{"formula": "Sc13N15", "sg": "P21", "xc": "ML-r2SCAN", "optical dielectric constant": 9.4}
{"formula": "ordered Mg0.5Hg0.25Cd0.25Se", "sg": "I-42m, #121", "xc": "ML-HSE06", "optical dielectric constant": 5.60}
{"formula": "KV3O8", "sg": "P21/m, #11", "xc": "ML-r2SCAN", "r2SCAN high-frequency relative permittivity": 4.27}
{"formula": "Y3O3(NO4)", "sg": "R3m, #160", "xc": "ML-r2SCAN", "optical dielectric constant": 3.43}
{"formula": "SmAgSe2", "sg": "P-421m, #113", "xc": "ML-r2SCAN", "optical dielectric constant": 8.0}
{"formula": "ZrRuO4", "sg": "C2/m, #12", "xc": "ML-HSE06", "optical dielectric constant": 5.88}
{"formula": "NClO4", "sg": "F-43m, #216", "xc": "ML-r²SCAN+U and HSE06", "optical dielectric constant": 2.36}
{"formula": "Ba4TiMn3Nb4O21", "sg": "P1, #1", "xc": "ML-r2SCAN", "r2SCAN high-frequency relative permittivity": 5.45}